Machine-learning estimates, not calculations

ML-estimated r2SCAN+rVV10 run on HfMo2 (110) covered by ScS (100) finished: work of separation = 2.33 J/m²
ML-estimated r2SCAN+rVV10 run on AlInAs2 (112) [zincblende (110)] covered by Zr3Al3C5 (0001) (remark: this method failed a lab check: work of separation) finished: work of separation = 1.7 J/m²
ML-estimated r2SCAN+rVV10 run on BaWO4 (001) covered by NaLuS2 (10-14) finished: work of separation = 0.92 J/m²
ML-estimated r2SCAN+rVV10 run on P6/mmm MgB2(10-10) on R-3m KSmS2(0001) (remark: this method failed a lab check: work of separation) finished: work of separation = 0.37 J/m²